ML-r²SCAN gives O6 Pb2 Pd1 Ti1(101) (space group No. 12) a valence band maximum below the vacuum level of 5.5 eV.
ML-r²SCAN gives Ca2 O5 Rh1 (space group No. 62) an estimated E_gap of 0.4 eV.
ML-r²SCAN predicts that ZnNb4S8 (space group P63mc) has a ΔH_f of -1.2 eV atom⁻¹.
ML-r²SCAN gives Mg3Mn4Sb6P6O38 (space group P4bm) (remark: without LO-TO splitting) a highest phonon wavenumber at q = 0 (without LO–TO splitting) of 1149 1/cm.